ML-r2SCAN gives a MoNb gate electrode on amorphous HfO2 (remark: a learned potential made the glass) an unrelaxed interfacial separation energy per unit area of 2.8 J/m2. ML-r2SCAN gives a MoNb gate electrode on amorphous SiO2 (remark: a learned potential made the glass) an unrelaxed interfacial separation energy per unit area of 2.0 J/m2. ML-r2SCAN predicts that a crystalline PtC gate electrode on amorphous Al2O3 (remark: a learned potential made the glass) has an unrelaxed interfacial separation energy per unit area of 1.5 J/m2. ML-r2SCAN gives a RuSn gate electrode on amorphous HfO2 (remark: a learned potential made the glass) an unrelaxed interfacial separation energy per unit area of 0.3 J/m2. ML-r2SCAN gives a Pt3Tc gate electrode on amorphous Al2O3, interfacial oxygen 2 nm⁻² (remark: a learned potential made the glass) an unrelaxed interfacial separation energy per unit area of 1.8 J/m2. ML-r2SCAN gives PtTc on amorphous HfO2 (remark: a learned potential made the glass) an unrelaxed interfacial separation energy per unit area of 2.2 J/m2. ML-r2SCAN gives a LuCu gate electrode on amorphous ZrO2 (remark: a learned potential made the glass) an unrelaxed interfacial separation energy per unit area of 4.0 J/m2. ML-r2SCAN predicts that a Zr3Cu gate electrode on amorphous HfSiO4 (remark: a learned potential made the glass) has an unrelaxed interfacial separation energy per unit area of 2.6 J/m2. ML-r2SCAN predicts that crystalline Rh3Nb on amorphous HfSiO4 (remark: a learned potential made the glass) has an unrelaxed interfacial separation energy per unit area of 1.7 J/m2. ML-r2SCAN predicts that a MoLu gate electrode on amorphous HfO2 (remark: a learned potential made the glass) has an unrelaxed interfacial separation energy per unit area of 3.6 J/m2. ML-r2SCAN gives crystalline Ca3MoN4 on amorphous Al2O3 (remark: a learned potential made the glass) an unrelaxed interfacial separation energy per unit area of 2.2 J/m2. ML-r2SCAN predicts that a crystalline Al3NbN4 gate electrode on amorphous ZrO2, interfacial oxygen 4.5 nm⁻² (remark: a learned potential made the glass) has an unrelaxed interfacial separation energy per unit area of 5.4 J/m2. ML-r2SCAN predicts that a crystalline MoZn gate electrode on amorphous Al2O3 (remark: a learned potential made the glass) has an unrelaxed interfacial separation energy per unit area of 1.6 J/m2. ML-r2SCAN predicts that an Al3Be gate electrode on amorphous SiO2 (remark: a learned potential made the glass) has an unrelaxed interfacial separation energy per unit area of 1.0 J/m2. ML-r2SCAN gives a BaGa gate electrode on amorphous Al2O3 (remark: a learned potential made the glass) an unrelaxed interfacial separation energy per unit area of 1.9 J/m2. ML-r2SCAN gives a largely disordered SrTa gate electrode on amorphous Al2O3 (remark: a learned potential made the glass) an unrelaxed interfacial separation energy per unit area of 3.2 J/m2. ML-r2SCAN gives a Pt3Mg gate electrode on amorphous HfO2, interfacial oxygen 7 nm⁻² (remark: a learned potential made the glass) an unrelaxed interfacial separation energy per unit area of 3.4 J/m2. ML-r2SCAN predicts that a Bi3Ni gate electrode on amorphous HfO2, interfacial oxygen 2 nm⁻² (remark: a learned potential made the glass) has an unrelaxed interfacial separation energy per unit area of 1.1 J/m2. ML-r2SCAN predicts that a largely disordered HfPb gate electrode on amorphous HfO2, interfacial oxygen 4.5 nm⁻² (remark: a learned potential made the glass) has an unrelaxed interfacial separation energy per unit area of 3.6 J/m2. ML-r2SCAN predicts that a Mo3Sn gate electrode on amorphous HfO2 (remark: a learned potential made the glass) has an unrelaxed interfacial separation energy per unit area of 1.0 J/m2. ML-r2SCAN gives a W3Ir gate electrode on amorphous ZrO2, interfacial oxygen 7 nm⁻² (remark: a learned potential made the glass) an unrelaxed interfacial separation energy per unit area of 2.7 J/m2. ML-r2SCAN gives a crystalline Hf3WN4 gate electrode on amorphous HfSiO4 (remark: a learned potential made the glass) an unrelaxed interfacial separation energy per unit area of 0.8 J/m2. ML-r2SCAN predicts that a MnW gate electrode on amorphous ZrO2, interfacial oxygen 7 nm⁻² (remark: a learned potential made the glass) has an unrelaxed interfacial separation energy per unit area of 2.8 J/m2. ML-r2SCAN predicts that IrCr on amorphous SiO2 (remark: a learned potential made the glass) has an unrelaxed interfacial separation energy per unit area of 1.1 J/m2. ML-r2SCAN gives a Rh3Ta gate electrode on amorphous SiO2 (remark: a learned potential made the glass) an unrelaxed interfacial separation energy per unit area of 0.8 J/m2. ML-r2SCAN gives crystalline ScTiN2 on amorphous SiO2 (remark: a learned potential made the glass) an unrelaxed interfacial separation energy per unit area of 0.9 J/m2. ML-r2SCAN gives a largely disordered LuMo gate electrode on amorphous ZrO2, interfacial oxygen 2 nm⁻² (remark: a learned potential made the glass) an unrelaxed interfacial separation energy per unit area of 4.7 J/m2. ML-r2SCAN predicts that a Mg3Re gate electrode on amorphous ZrO2, interfacial oxygen 7 nm⁻² (remark: a learned potential made the glass) has an unrelaxed interfacial separation energy per unit area of 3.2 J/m2. ML-r2SCAN predicts that a Ga3Mn gate electrode on amorphous ZrO2 (remark: a learned potential made the glass) has an unrelaxed interfacial separation energy per unit area of 0.8 J/m2. ML-r2SCAN gives a crystalline Zr3WC4 gate electrode on amorphous HfO2, interfacial oxygen 7 nm⁻² (remark: a learned potential made the glass) an unrelaxed interfacial separation energy per unit area of 2.5 J/m2. ML-r2SCAN predicts that an Ag3Ba gate electrode on amorphous ZrO2 (remark: a learned potential made the glass) has an unrelaxed interfacial separation energy per unit area of 1.7 J/m2. ML-r2SCAN gives a Fe3Mg gate electrode on amorphous ZrO2 (remark: a learned potential made the glass) an unrelaxed interfacial separation energy per unit area of 2.2 J/m2.